# Approximate values from a learned model (not simulated directly)

orthorhombic La2MnScS5 [Cmc21, no. 36] by ML-HSE06 => estimated band gap 0.00 eV
hexagonal Ru [P63/mmc, no. 194], dilute Ni impurity by ML-r2SCAN => impurity solution energy relative to its pure element 0.51 eV
orthorhombic Cs4BaZn3Bi4S12 [Imm2, no. 44] by ML-r²SCAN+rVV10 => estimated band gap 1.59 eV
hexagonal Ti6NiSn2(10-10) surface [P-62m, no. 189] by ML-RPBE => E_ads(O) from RPBE -3.24 eV
tetragonal Hf2TiRh3 [P4/mmm, no. 123] by ML-r2SCAN => shear modulus 38.6 GPa
ZrSiTe/1L MoS2 contact by ML-r²SCAN+rVV10 => unrelaxed interfacial cleavage energy 0.29 J/m²
monoclinic Mg2Ti9Be6Fe2O28(31-1) surface [C2/m, no. 12], from the bulk band edges by ML-r²SCAN+U => VBM depth below vacuum 5.32 eV
TiAl(101)/Li2SiO3(100) (lithium metasilicate structure) interface by ML-r²SCAN+rVV10 with HSE06 band edges => n-type SBH 2.36 eV
amorphous W76Zr19Sc5 oxide by ML-r²SCAN+rVV10 (remark: a learned potential made the glass) => Young's modulus E 43.9 GPa
Ca3Fe3O8 [Pm-3m] by ML-HSE06 => estimated band gap 0.00 eV
rhombohedral CuSiF6(01-15) surface [R-3m, no. 166], from the bulk band edges by ML-r2SCAN => VBM depth below vacuum 8.95 eV
GaAs0.6875Sb0.3125–In0.5625Al0.4375P heterointerface on GaAs(001) by ML-HSE06 + spin-orbit coupling (remark: this method failed a lab check) => valence-band edge of the first layer above that of the second layer 1.18 eV